Estimated by a model fitted to DFT

ML-HSE06 run on wurtzite GaN, complex of Cl on the N sublattice and the As_N substitutional defect at nearest-neighbour separation (remark: shallow levels aren't counted) finished: transition level above valence band (+2/0) = 2.99 eV
estimated HSE06 run on α-quartz SiO2, V_O-Li_i pair (remark: shallow levels aren't counted) finished: location of ε(+1/0) above the valence band edge = 5.91 eV
ML-predicted HSE06 run on Hf0.5Zr0.5O2 in hafnia's polar orthorhombic form, with Hf and Zr in alternate (001) planes, substitutional tungsten on the hafnium sublattice next to interstitial nitrogen (remark: shallow levels aren't counted) finished: -3/-4 thermodynamic level (from VBM) = 5.13 eV
surrogate HSE06 run on polar orthorhombic HfO2 (space group Pca21), single Ti atom replacing Hf next to one Cd atom in place of a host Hf atom (remark: shallow levels aren't counted) finished: -2/-3 charge-state transition energy above the VBM = 4.16 eV
estimated HSE06 run on wurtzite AlN, Hf_Al-Mn_Al pair (remark: shallow levels aren't counted) finished: transition level above valence band (+3/+2) = 0 eV
ML-HSE06 run on silicon, complex of substitutional Pd on the Si sublattice and a Cu atom at an interstitial site (remark: shallow levels aren't counted) finished: transition level above valence band (0/-1) = 0.85 eV
ML-predicted HSE06 run on 4H-SiC, vacancy left by a missing C atom and P occupying one Si site on neighbouring sites (remark: shallow levels aren't counted) finished: +1/0 ionization level above the VBM = 1.88 eV
estimated HSE06 run on InGaZnO4 (space group P2/m), Sr on In's site next to Sr on In's site, an ordered alloy (remark: shallow levels aren't counted) finished: thermodynamic 0/-1 level above the valence band = 0.65 eV
surrogate HSE06 run on monoclinic ZrO2 (space group P21/c), Be_Zr-Sc_Zr complex (remark: shallow levels aren't counted) finished: ε(+1/0) above the valence band maximum = 0.72 eV
ML-HSE06 run on rutile SnO2, nearest-neighbour pair of In occupying one Sn site and Mo occupying one Sn site (remark: shallow levels aren't counted) finished: +1/0 thermodynamic level (from VBM) = 2.51 eV
estimated HSE06 run on C (space group Fd-3m), single N atom replacing C paired with Mn substituting for C at nearest-neighbour distance (remark: shallow levels aren't counted) finished: transition level above valence band (+1/0) = 2.59 eV
surrogate HSE06 run on sapphire (Al2O3), B on Al's site next to interstitial Cu (remark: shallow levels aren't counted) finished: +1/0 thermodynamic level (from VBM) = 6.15 eV
ML-HSE06 run on bulk hexagonal BN, first-neighbour pair formed by an interstitial H atom and Re occupying one B site (remark: shallow levels aren't counted) finished: 0/-1 level relative to the VBM = 4.58 eV